| Formula | Functional | Remark | Result |
|---|---|---|---|
| junction between MgS1−xTex (x = 0.875) and CdSe1−xTex (x = 0.75) on a (001) CdTe substrate | ML-HSE06 + spin-orbit coupling | this method failed a lab check | valence-band offset (MgS0.125Te0.875 minus CdSe0.25Te0.75) -0.51 eV |
| junction between In0.1875Al0.8125As0.75P0.25 and In0.25Al0.625Ga0.125As on a (001) GaAs substrate | ML-HSE06 + spin-orbit coupling | this method failed a lab check | valence-band offset (In0.1875Al0.8125As0.75P0.25 minus In0.25Al0.625Ga0.125As) -0.27 eV |
| junction between Si1−xGex (x = 0.3125) and In0.75Ga0.25As0.0625P0.9375 on a (110) GaAs substrate | ML-HSE06 + spin-orbit coupling | this method failed a lab check | valence-band offset (Si0.6875Ge0.3125 minus In0.75Ga0.25As0.0625P0.9375) 0.36 eV |
| junction between GaAs1−xPx (x = 0.6875) and In0.125Al0.25Ga0.625P on a (001) GaP substrate | ML-HSE06 + spin-orbit coupling | this method failed a lab check | valence-band offset (GaAs0.3125P0.6875 minus In0.125Al0.25Ga0.625P) 0.34 eV |
| junction between GaSb and ZnxMg1−xTe (x = 0.875) on a (001) GaSb substrate | ML-HSE06 + spin-orbit coupling | this method failed a lab check | valence-band offset (GaSb minus Zn0.875Mg0.125Te) 0.83 eV |
| junction between In0.3125Al0.6875As0.375Sb0.625 and AlxGa1−xSb (x = 0.4375) on a (001) InP substrate | ML-HSE06 + spin-orbit coupling | this method failed a lab check | valence-band offset (In0.3125Al0.6875As0.375Sb0.625 minus Al0.4375Ga0.5625Sb) -0.33 eV |
| junction between In0.25Al0.1875Ga0.5625As and ZnS1−xSex (x = 0.375) on a (001) InP substrate | ML-HSE06 + spin-orbit coupling | this method failed a lab check | valence-band offset (In0.25Al0.1875Ga0.5625As minus ZnS0.625Se0.375) 0.85 eV |
| junction between In0.1875Ga0.8125As0.0625Sb0.9375 and InxAl1−xAs (x = 0.5625) on a (001) InAs substrate | ML-HSE06 + spin-orbit coupling | this method failed a lab check | valence-band offset (In0.1875Ga0.8125As0.0625Sb0.9375 minus In0.5625Al0.4375As) 0.76 eV |
| junction between In0.125Al0.3125Ga0.5625As and InxAl1−xAs (x = 0.0625) on a (001) ZnSe0.5Te0.5 substrate | ML-HSE06 + spin-orbit coupling | this method failed a lab check | valence-band offset (In0.125Al0.3125Ga0.5625As minus In0.0625Al0.9375As) 0.34 eV |
| junction between AlxGa1−xAs (x = 0.5625) and Hg0.3125Zn0.6875S0.125Se0.875 on a (110) Cd0.4375Mg0.5625S substrate | ML-HSE06 + spin-orbit coupling | this method failed a lab check | valence-band offset (Al0.5625Ga0.4375As minus Hg0.3125Zn0.6875S0.125Se0.875) 0.46 eV |
| junction between In0.5Ga0.5As0.625P0.375 and Zn0.875Mg0.125S0.375Te0.625 on a (001) In0.625Al0.375As substrate | ML-HSE06 + spin-orbit coupling | this method failed a lab check | valence-band offset (In0.5Ga0.5As0.625P0.375 minus Zn0.875Mg0.125S0.375Te0.625) 0.30 eV |
| junction between InxGa1−xP (x = 0.875) and In0.375Al0.0625Ga0.5625As0.125P0.875 on a (001) GaP substrate | ML-HSE06 + spin-orbit coupling | this method failed a lab check | valence-band offset (In0.875Ga0.125P minus In0.375Al0.0625Ga0.5625As0.125P0.875) 0.10 eV |